| crystal | space group | system | method | remark | result |
|---|---|---|---|---|---|
| Co2ZnGeO4 | I-4 | Al on Zn's site | ML-r2SCAN with HSE06 band edges | further charges may be stable | charge-state transition level (+1/0) referenced to the VBM 1.99 eV |
| Cmcm MgTi2O5(110) on P63mc AlN(11-20) | - | - | ML-r2SCAN+rVV10 with HSE06 band edges | - | valence band offset of the film with respect to the substrate -1.56 eV |
| a-Si23.4Sr15.6O57.9N3 | - | - | ML-r²SCAN | a learned potential made the glass | estimated band gap (tail states included) 3.83 eV |
| MgAgIrF6 | P-31c, No. 163 | - | ML-HSE | - | estimated VBM–CBM gap 3.94 eV |
| Nb(110)/Y2SiO5(001) | - | - | ML-r2SCAN+rVV10 with HSE06 band edges | - | n-type barrier height 2.40 eV |
| CaAlSi | P-6m2, No. 187 | - | ML-r²SCAN | - | electron-phonon resistivity at 300 K 48 uOhm cm |
| ordered Ba0.4Sr0.6O | P3m1, No. 156 | - | ML-r²SCAN | - | isotope-pure κph at T = 300 K, averaged over directions (BTE, r2SCAN) 3.09 W m-1 K-1 |
| amorphous SiO2/HfO2 with a mixed-oxide dipole layer (50% Ta, 50% Tm) | - | - | ML-r²SCAN | a learned potential made the glass; this method failed a lab check; the HfO2 is largely crystalline | ΔVT -0.083 V |
| Zn4Ta2O9 (001) surface | Pbam, No. 55 | - | an ML model of the study of adsorption in HSE06+D4 (starting from r2SCAN's structures) | - | H adsorption energy (HSE06+D4) 0.83 eV |
| W3Sn | Cmcm, No. 63 | - | ML-r²SCAN | - | orientation-averaged linear expansion coefficient α(300 K) 6.7 ppm/K |
| double perovskite Sr2SmNbO6 | - | - | ML-HSE | - | high-frequency relative permittivity 4.04 |
| Ga0.4375In0.5625As–In0.4375Al0.5625As0.875Sb0.125 heterointerface (substrate: InAs0.3125P0.6875(001)) | - | - | ML-HSE06+SOC | this method failed a lab check | valence band offset of the first layer with respect to the second layer 0.14 eV |
| ZrI3 | P21/m | I vacancy | ML-HSE | further charges may be stable | charge-state transition level (+1/0) referenced to the VBM 0.42 eV |
| Cu3MoO6 | P21/c, No. 14 | neutral O vacancy defect (Vac_{O}), O-rich conditions | ML-r²SCAN | - | ΔEf 2.18 eV |
| NaZn13-type LaCo13 (100) surface | - | - | ML-r²SCAN | - | work function φ 3.75 eV |
| K2Ga4O7 | P21/c | - | ML-r2SCAN+rVV10 | - | estimated VBM–CBM gap 3.45 eV |